Estimated by a model fitted to DFT

Crystal  Space group  Case  Functional  Remark  Result
wurtzite AlN  P63mc  single Li interstitial paired with Mn substituting for Al at nearest-neighbour distance  estimated HSE06  shallow levels aren't counted  ε(0/-1) − E_V 5.53 eV
zircon-type HfSiO4  -  substitutional Nb on the Si site paired with an interstitial Mn atom at nearest-neighbour distance  ML-predicted HSE06  shallow levels aren't counted  +2/+1 level relative to the VBM 3.68 eV
cubic In2O3  -  nearest-neighbor pair of interstitial N and a F_i interstitial  estimated HSE06  shallow levels aren't counted  +1/0 level, VBM-referenced 1.68 eV
monoclinic HfO2  -  1NN complex of Ta at a site normally held by Hf with Re on the Hf sublattice  ML-HSE06  shallow levels aren't counted  +4/+3 level, VBM-referenced 1.72 eV
diamond (C)  -  sulfur on the carbon site paired with an extra, interstitial nickel atom  ML-estimated HSE06  shallow levels aren't counted  +1/0 level relative to the VBM 2.85 eV
rutile GeO2  -  extra, interstitial Co atom beside Ti substituting for Ge  ML-predicted HSE06  shallow levels aren't counted  +2/+1 charge-state transition energy above the VBM 2.3 eV
anatase TiO2  I41/amd  K_Ti-Nb_Ti pair  ML-predicted HSE06  shallow levels aren't counted  E(0/-2) − E_VBM 1.65 eV
zinc-blende ZnSe  F-43m  substitutional Be on the Zn site paired with K on the Zn sublattice at nearest-neighbour distance  ML-predicted HSE06  shallow levels aren't counted  transition level for 0/-1 relative to the VBM 0.26 eV